Calculated results with some random noise added

When Al on Si's site next to a vacancy of O in alpha-quartz SiO2 [P3221] is calculated with approximate DFT-HSE06, the E_bind ((Al_Si-V_O)^- formed from Al_Si^- + V_O^0, positive if bound) is 0.39 eV. When Mg on Hf's site next to Sr on Hf's site in HfO2 [Pca21] is calculated with approximate DFT-HSE06 (remark: the host may rearrange around Mg_Hf–Sr_Hf(-2)), the E_bind ((Mg_Hf-Sr_Hf)^2- formed from Mg_Hf^2- + Sr_Hf^0, positive if bound) is 1.16 eV. When a C_Ga-Mn_Ga pair in α-GaN is calculated with approximate DFT-HSE06, the E_bind (neutral defects, positive if bound) is 2.12 eV.